1. In3PO4 [P63], H interstitial, in the growth limit that most favours this defect: ML-r2SCAN with HSE06 band edges (remark: further charges may be stable) defect formation energy at mid-gap 1.50 eV
2. Ti6Ni17Ge7 [I4mm]: ML-r2SCAN meta-GGA bulk modulus K 192 GPa